Estimates, from a fitted model

Table. ML-estimated melting point T_m [kelvins].
Er26Co8Ga9 1200
RbTlCl4 (space group I4_1/a) 570
CaPb2Cl6 800
Na8ZrO6 1500
BaAl2GeSe6 1200
Ca2Er2O5 2400
Li2MgBaP2O8 1400
Ni(SiGe)3 850
OBr 270
TbSCl 1500
HgS2N 590
EuCl0.12F2.88 1400
Cs2Sn(AsS3)2 (space group P-3) 800
Fe0.86Co0.14Sb2S4 910
Cs6ScBi2F15 980
Ho26Ti9Co8 (space group P4/mbm) 1100
HfFe2Te3 1400
CsRu3 1300
SiRh2O5 1800
La2Zn 970
Ca0.1Sr0.9F2 (space group Fm-3m) 1600
GaFeAsO 1400
LiTi3 1300
Nb26Ru8In9 1800
YCdN2 1700
Br2Se6O11 550
ErSn3Br6Cl3 590
Eu2FeO4 1900
K3ZnBr5 770
NaCaGa3N4 1600
Sr7NbSi2N9 1900
Ge2S3 800